# Approximate values from a learned model for known or invented materials

ML-r²SCAN gives InMg₂N₄Ta [Pmn2₁, orthorhombic] a density-of-states mass of conduction electrons of 0.37 m0.
ML-r2SCAN+rVV10 gives IrLiRb₂ [P6₃/mmc, hexagonal] a density-of-states mass of conduction electrons of 0.49 m0.
ML-r2SCAN+rVV10 predicts that AgCaF₃ [C2/m, monoclinic] has a density-of-states mass of conduction electrons of 0.67 m0.
ML-r²SCAN predicts that HfSnO4 [P23] has a density-of-states mass of conduction electrons of 0.42 m0.